{"formula": "orthorhombic Ag2CdSiS4", "sg": "Pna21, #33", "xc": "ML-r2SCAN and HSE06", "total (electronic + ionic) dielectric constant": 8.3}
{"formula": "tetragonal Ag2GaBTe4", "sg": "I-4, #82", "xc": "ML-r2SCAN and PBEsol+U", "total (electronic + ionic) dielectric constant": 13.1}
{"formula": "BaZn2O3", "sg": "Imm2", "xc": "ML-r²SCAN", "total (electronic + ionic) dielectric constant": 15.2}
{"formula": "triclinic SnV2Br6", "sg": "P-1, #2", "xc": "ML-r2SCAN and r2SCAN+rVV10", "total (electronic + ionic) dielectric constant": 9.7}